Estimates for ideal, clean interfaces

formula	functional	remark	result
NdGa₂(0001) [P6/mmm] on a V₂B₃(010) [Cmcm] substrate	ML-predicted r2SCAN+rVV10	-	work of interfacial separation 3.53 J m-2
NdGa₂(0001) [P6/mmm] on a NiB(010) [Cmcm] substrate	ML-predicted r2SCAN+rVV10	-	work of interfacial separation 2.96 J m-2
Ho₂O₂Se(011̄1) [P3̄m1] on a KBrO₃(112̄0) [R3m] substrate	ML-predicted r2SCAN+rVV10	-	work of interfacial separation 0.71 J m-2
P213 PdGa(110) on Pm-3n V3Sn(100)	ML-predicted r2SCAN+rVV10	-	work of interfacial separation 3.18 J m-2
Ti₅Si₃(0001) [P6₃/mcm] on a Cd₂GeAs₄(100) [Pnma] substrate	ML-predicted r2SCAN+rVV10	this method failed a lab check: work of separation	work of interfacial separation 2.66 J m-2
MgBr₂(0001) [P3̄m1] on a CaZnF₄(112) [I4₁/a] substrate	ML-predicted r2SCAN+rVV10	-	work of interfacial separation 0.25 J m-2
ScGe(001) [Cmcm] on an Ag₂ZnSiS₄(010) [Pc] substrate	ML-predicted r2SCAN+rVV10	this method failed a lab check: work of separation	work of interfacial separation 1 J m-2
Fe₃Si(111) [Fm3̄m] on a Bi₂Se₃(0001) [R3̄m] substrate	ML-predicted r2SCAN+rVV10	this method failed a lab check: work of separation	work of interfacial separation 1.99 J m-2
Ti₈Se₃(001) [C2/m] on a Pt(110) [Fm3̄m] substrate	ML-predicted r2SCAN+rVV10	-	work of interfacial separation 4.91 J m-2
Ta(110) [Im3̄m] on a Ta₄N₅(001) [I4/m] substrate	ML-predicted r2SCAN+rVV10	-	work of interfacial separation 3.4 J m-2
PdCu₃(111) [Pm3̄m] on a Pb(100) [Fm3̄m] substrate	ML-predicted r2SCAN+rVV10	-	work of interfacial separation 1.94 J m-2
Ca₃Ti₂O₇(100) [Cmc2₁] on an InF₃(101̄4) [R3̄c] substrate	ML-predicted r2SCAN+rVV10	-	work of interfacial separation 1.69 J m-2
Fd-3m PrMg2(110) on Fd-3m YNi2(110)	ML-predicted r2SCAN+rVV10	-	work of interfacial separation 2.86 J m-2
Nb₄AlC₃(0001) [P6₃/mmc] on a WSe₂(0001) [P6₃/mmc] substrate	ML-predicted r2SCAN+rVV10	this method failed a lab check: work of separation	work of interfacial separation 1.22 J m-2
MoC(101̄0) (tungsten carbide structure)–Sr(001) interface	ML-predicted r2SCAN+rVV10	this method has passed no lab check, and failed one on pairs that react	work of separation (WoS) 2.24 J m-2
Pm-3m VRh3(110) on P63/mmc Ta2AlC(0001)	ML-predicted r2SCAN+rVV10	-	work of interfacial separation 5.73 J m-2